# Predictions of a model fitted to DFT for materials that may not exist (not simulated directly)

amorphous Si76La18Zr6 oxide
functional: ML-r2SCAN
remark: a learned potential made the glass
estimated E_gap (incl. tail states): 4.4 eV

NiSi/Ge(111) Schottky junction
functional: ML-r²SCAN with HSE06 band edges
remark: this method failed a lab check
n-type barrier height: 0.6 eV

MgGa2O4 (P4_122, No. 91)
functional: ML-r2SCAN
E_f: -2.4 eV/atom

YbUSi2O7 (C2, No. 5)
functional: ML-r²SCAN+U
estimated band-gap energy: 0.0 eV

ScAuZn11 (C2/m, No. 12)
functional: ML-r2SCAN
shear modulus: 51 GPa

SrZn2O3 (Immm, No. 71), chlorine incorporated on the oxygen sublattice (ClO), under the most favorable growth conditions for the defect
functional: ML-r²SCAN with HSE06 band edges
remark: further charges may be stable
defect formation energy at mid-gap: 1.4 eV

KCo3Te2 (C2/m), K vacancy
functional: ML-r²SCAN with HSE06 band edges
remark: further charges may be stable
E(0/-) - E_VBM: 0.2 eV

amorphous Si75K14Y11 oxynitride with 29% N
functional: ML-r²SCAN with HSE06's shift
remark: a learned potential made the glass; this method failed a lab check
estimated Tauc bandgap Eg: 5.1 eV

GaAs1−xSbx (x = 0.875)–GaP heterointerface, coherently strained to (001)-oriented InAs
functional: ML-HSE06 + spin-orbit coupling
remark: this method failed a lab check
Ev(GaAs0.125Sb0.875) - Ev(GaP): 0.4 eV

Ca3Al3N5 (P-1, No. 2), neutral nitrogen vacancy (VN), in the nitrogen-rich limit
functional: ML-r2SCAN
formation enthalpy: 4.6 eV

(110)-oriented Y3BiO7 surface (Cmcm, No. 63), from the bulk band edges
functional: ML-HSE06
E_vac − E_VBM: 7.0 eV

MgCo2O6 (P-31m)
functional: ML-HSE06
E_f: -1.1 eV/atom

InxAl1−xAs (x = 0.875)–Al0.0625Ga0.9375As0.4375P0.5625 heterointerface, coherently strained to (001)-oriented InP
functional: ML-HSE06 + spin-orbit coupling
remark: this method failed a lab check
Ec(Al0.0625Ga0.9375As0.4375P0.5625) - Ec(In0.875Al0.125As): 0.5 eV

Fm-3m YSb(100) on Pmc21 AlInN2(100) [wurtzite (11-20)]
functional: ML-r²SCAN+rVV10 with HSE06 band edges
remark: this method failed a lab check
n-type barrier height: 0.7 eV

Tc3Ru/a-Al2O3 interface
functional: ML-r2SCAN
remark: a learned potential made the glass; this method failed a lab check
eWF: 4.3 eV

Zn0.625Mg0.375S0.5625Se0.4375–AlP heterointerface, coherently strained to (001)-oriented GaAs
functional: ML-HSE06 + spin-orbit coupling
remark: this method failed a lab check
Ec(AlP) - Ec(Zn0.625Mg0.375S0.5625Se0.4375): -0.4 eV

Gd2NiPdO6 (P21/c), (010) surface
functional: ML-RPBE
oxygen adsorption energy calculated with the RPBE functional: 2.0 eV

Mn3Al9Ge (P63/mmc)
functional: ML-r2SCAN
estimated band-gap energy: 0.0 eV

Ho5Tl3Mo8W2 (Ima2)
functional: ML-r2SCAN
shear modulus: 53 GPa

Ba4Ca3Cd4Sb4Te5 (R-3m, No. 166)
functional: ML-r²SCAN+rVV10
estimated band-gap energy: 0.8 eV

NbCrN/CdSe(0001) Schottky junction
functional: ML-r2SCAN
interfacial energy: -0.2 J/m2

GaAs1−xPx (x = 0.3125)–AlP heterointerface, coherently strained to (001)-oriented Al0.8125Ga0.1875P
functional: ML-HSE06 + spin-orbit coupling
remark: this method failed a lab check
Ec(AlP) - Ec(GaAs0.6875P0.3125): -0.6 eV

C (P63/mmc), dilute Th solute
functional: ML-r²SCAN+rVV10
solution energy E_sol (elemental solute reference): 6.1 eV

Fr2K6CrMo3O16 (P2_1/c, No. 14)
functional: ML-r²SCAN+rVV10
shear modulus: 12 GPa